# Predictions of a model fitted to DFT for real and hypothetical materials (not simulated directly)

crystal  functional  remark  result
glassy Si–Al–O (23.6 at.% Si, 11.6 at.% Al and 64.7 at.% O)  ML-HSE06  a learned potential made the glass  estimated bandgap with tail states 5.92 eV
glassy Ta–Sc–Si–Sr–O–N (13.8 at.% Ta, 10.5 at.% Sc, 8.2 at.% Si, 4.9 at.% Sr, 44.4 at.% O and 18.1 at.% N)  ML-r2SCAN  a learned potential made the glass  estimated bandgap with tail states 2.92 eV
glassy SiSbSe (atomic ratio Si:Sb:Se = 9:13:78)  ML-r2SCAN+D3  a learned potential made the glass  estimated energy gap excluding band tails 1.41 eV
glassy Al–Y–Si–O (23.3 at.% Al, 9.3 at.% Y, 6.2 at.% Si and 61.2 at.% O)  ML-r2SCAN  a learned potential made the glass  estimated bandgap with tail states 4.38 eV
amorphous La50Al43Sc7 oxide  ML-HSE06  a learned potential made the glass  estimated bandgap with tail states 5.11 eV
glassy SbTeS (atomic ratio Sb:Te:S = 10:12:78)  ML-HSE06  a learned potential made the glass  estimated energy gap excluding band tails 2.05 eV
glassy Si–Al–Hf–O (26.6 at.% Si, 4.8 at.% Al, 2.7 at.% Hf and 65.9 at.% O)  ML-r2SCAN  a learned potential made the glass  estimated bandgap with tail states 4.70 eV
glassy Al–La–Y–Si–O (11.9 at.% Al, 10 at.% La, 8.4 at.% Y, 8.1 at.% Si and 61.6 at.% O)  ML-r2SCAN  a learned potential made the glass  estimated bandgap with tail states 4.37 eV
glassy Si–Al–Y–La–O (16.5 at.% Si, 9.2 at.% Al, 7.3 at.% Y, 3.7 at.% La and 63.3 at.% O)  ML-r2SCAN  a learned potential made the glass  estimated bandgap with tail states 4.50 eV
glassy Si–Sc–Sr–O (21.4 at.% Si, 12.3 at.% Sc, 2.5 at.% Sr and 63.8 at.% O)  ML-HSE06  a learned potential made the glass  estimated bandgap with tail states 5.62 eV
amorphous S34Si7Se59  ML-HSE06  a learned potential made the glass  estimated energy gap excluding band tails 2.60 eV
glassy Mg–Al–Ta–O (22.5 at.% Mg, 9.4 at.% Al, 9 at.% Ta and 59.1 at.% O)  ML-HSE06  a learned potential made the glass  estimated bandgap with tail states 5.03 eV
glassy Y–Al–Si–O (16.1 at.% Y, 13.4 at.% Al, 8.8 at.% Si and 61.8 at.% O)  ML-HSE06  a learned potential made the glass  estimated bandgap with tail states 5.47 eV
amorphous Si25Sb8As56S11  ML-r2SCAN+D3  a learned potential made the glass  estimated energy gap excluding band tails 1.45 eV
glassy Si–Al–O–N (32.8 at.% Si, 4.5 at.% Al, 43.9 at.% O and 18.8 at.% N)  ML-HSE06  a learned potential made the glass  estimated bandgap with tail states 4.86 eV
glassy Si–Y–Al–O–N (26 at.% Si, 11.4 at.% Y, 2 at.% Al, 37.6 at.% O and 23 at.% N)  ML-HSE06  a learned potential made the glass  estimated bandgap with tail states 4.47 eV
amorphous As12S88  ML-HSE06  a learned potential made the glass  estimated energy gap excluding band tails 3.09 eV
glassy SiAsSbTeS (atomic ratio Si:As:Sb:Te:S = 7:18:8:32:35)  ML-r2SCAN+D3  a learned potential made the glass  estimated energy gap excluding band tails 1.39 eV
glassy Si–Al–Y–Ti–O–N (21.3 at.% Si, 9.1 at.% Al, 5.9 at.% Y, 3.2 at.% Ti, 38.7 at.% O and 21.8 at.% N)  ML-r2SCAN  a learned potential made the glass  estimated bandgap with tail states 2.43 eV
glassy Si–Al–La–O (26.4 at.% Si, 5.2 at.% Al, 3.1 at.% La and 65.3 at.% O)  ML-r2SCAN  a learned potential made the glass  estimated bandgap with tail states 4.46 eV
glassy Sc–Si–Y–O (15.7 at.% Sc, 13.1 at.% Si, 8.6 at.% Y and 62.6 at.% O)  ML-r2SCAN  a learned potential made the glass  estimated bandgap with tail states 4.36 eV
amorphous Si50Al40Ti10 oxide  ML-r2SCAN  a learned potential made the glass  estimated bandgap with tail states 3.13 eV
amorphous Sc54Al33Se13 oxide  ML-HSE06  a learned potential made the glass  estimated bandgap with tail states 4.87 eV
glassy Y–Al–Ta–O (24.7 at.% Y, 12.5 at.% Al, 2 at.% Ta and 60.8 at.% O)  ML-r2SCAN  a learned potential made the glass  estimated bandgap with tail states 4.14 eV